Q: What does ML-r2SCAN+rVV10 give for BeTb2 (space group P-3m1, trigonal) (remark: 4f levels left out)?
A: The predicted band gap is 0.00 eV.

Task: estimate the ML-r2SCAN meta-GGA result for Ni14Ge10Pd4Pt3Rh2 (space group Imma, orthorhombic).
Answer: predicted band gap 0.00 eV

Q: What does ML-r2SCAN+U give for Mn3NiMoP2O14 (space group R3, rhombohedral)?
A: The predicted band gap is 0.81 eV.

Task: estimate the ML-r2SCAN meta-GGA result for Hf2Ta2V4ZnSi2 (space group R-3m, rhombohedral).
Answer: predicted band gap 0.00 eV

Q: What does ML-r2SCAN meta-GGA give for Tm5ThRu6 (space group Cmmm, orthorhombic) (remark: 4f levels left out)?
A: The predicted band gap is 0.00 eV.

Q: What does ML-rev-vdW-DF2 give for In12AsS9Cl2 (space group C2, monoclinic)?
A: The predicted band gap is 0.00 eV.

Q: What does ML-r2SCAN+U give for MnGa2WO8 (space group C2/c, monoclinic)?
A: The predicted band gap is 1.72 eV.

Q: What does ML-r2SCAN meta-GGA give for AcCo2Si2 (space group Pnma, orthorhombic)?
A: The predicted band gap is 0.00 eV.